Estimated by a model fitted to DFT

{"compound": "orthorhombic MoP2(010)/tetragonal NbPd3(101) interface", "method": "surrogate r2SCAN+rVV10", "work of interfacial separation [J m-2]": 3.8}
{"compound": "hexagonal C(0001)/body-centered cubic Mo(100) interface", "method": "surrogate r2SCAN+rVV10", "work of interfacial separation [J m-2]": 1.9}
{"compound": "Cu3Au-type HfIr3(111)/cubic LaSn3(100) interface", "method": "surrogate r2SCAN+rVV10", "work of interfacial separation [J m-2]": 3.3}
{"compound": "hexagonal close-packed Lu(10-11)/monoclinic Ni5Ge3(110) interface", "method": "surrogate r2SCAN+rVV10", "work of interfacial separation [J m-2]": 3.8}
{"compound": "Pm-3m KMgH3(100) on Fd-3m Si(110)", "method": "surrogate r2SCAN+rVV10", "work of interfacial separation [J m-2]": 1.1}
{"compound": "Pm-3m AuZn(110) on P-4m2 AlInP2(100) [zincblende (110)]", "method": "surrogate r2SCAN+rVV10", "remark": "this method failed a lab check: work of separation", "work of interfacial separation [J m-2]": 1.6}
{"compound": "rhombohedral LiTaO3(11-20)/tetragonal CaHCl(001) interface", "method": "surrogate r2SCAN+rVV10", "work of interfacial separation [J m-2]": 0.4}
{"compound": "Fd-3m ZrMo2(110) on I-43m Pd16S7(110)", "method": "surrogate r2SCAN+rVV10", "work of interfacial separation [J m-2]": 4.5}
{"compound": "Ag(001)/CaZrO3(001) interface", "method": "surrogate r2SCAN+rVV10", "remark": "this method failed a lab check: a work of adhesion's change between two substrates", "work of separation (WoS) [J m-2]": 0.8}
{"compound": "Pm-3m YZn(100) on P63/mmc AgCoO2(0001)", "method": "surrogate r2SCAN+rVV10", "remark": "this method failed a lab check: work of separation", "work of interfacial separation [J m-2]": 3.5}
{"compound": "trigonal SrZn2P2(0001)/orthorhombic TaVO5(010) interface", "method": "surrogate r2SCAN+rVV10", "work of interfacial separation [J m-2]": 0.6}
{"compound": "Zn(0001) on Sr2TiO4(001) (K2NiF4 structure)", "method": "surrogate r2SCAN+rVV10", "remark": "this method failed a lab check: a work of adhesion's change between two substrates", "work of separation (WoS) [J m-2]": 0.8}
{"compound": "Fd-3m ZrW2(111) on Pm-3m CsPbF3(110)", "method": "surrogate r2SCAN+rVV10", "remark": "this method failed a lab check: work of separation", "work of interfacial separation [J m-2]": 1.5}
{"compound": "CoAl(110) on Li2CO3(001) (zabuyelite structure)", "method": "surrogate r2SCAN+rVV10", "remark": "this method failed a lab check: a work of adhesion's change between two substrates", "work of separation (WoS) [J m-2]": 0.4}
{"compound": "Cmcm YSi(010) on I41/amd Sn(101)", "method": "surrogate r2SCAN+rVV10", "work of interfacial separation [J m-2]": 1.7}
{"compound": "P42/mnm MoO2(101) on I4/mcm KInTe2(211)", "method": "surrogate r2SCAN+rVV10", "remark": "this method failed a lab check: work of separation", "work of interfacial separation [J m-2]": 0.9}